ML-r2SCAN+rVV10, without spin-orbit coupling, over all directions predicts that orthorhombic La2YBW2O12 (#62) has an electron effective mass of 3.4 electron masses.